Hf₁₂Se₂₉S₅₉ glass (at.%) by ML-r2SCAN+rVV10 (remark: a learned potential made the glass) => mass density 3.64 g/cm³
Hf₀.₆₂Sc₀.₃₄Zr₀.₀₄O₁.₅₉N₀.₁₆ glass by ML-r2SCAN+rVV10 (remark: a learned potential made the glass) => mass density 7.73 g/cm³